Machine-learning estimates, not calculations

compound, theory, remark, work of separation W_sep [J m⁻²]
cubic Bi₂Ru₂O₇(111) deposited on orthorhombic MoGe₂(001), surrogate r2SCAN+rVV10, -, 2.97
cubic YAg(111) deposited on cubic BN(111)B, surrogate r2SCAN+rVV10, this method failed a lab check: work of separation, 3.59
Ag(111) on top of ZnO(112̄0) (wurtzite structure), surrogate r2SCAN+rVV10, this method failed a lab check: a work of adhesion's change between two substrates, 1.02
hexagonal VB₂(101̄2) deposited on tetragonal MnAl(001), surrogate r2SCAN+rVV10, -, 4.47